Within ML-r²SCAN with HSE06 band edges, the PtSi/AlN(10-10) contact (remark: this method failed a lab check) is found to have an electron injection barrier of 2.59 eV.
Within ML-r²SCAN+rVV10, a stack of two AgC2N2H2S2Br monolayers (remark: this method failed a lab check) is found to have an energy per unit area required to separate the layers of 0.286 J/m2.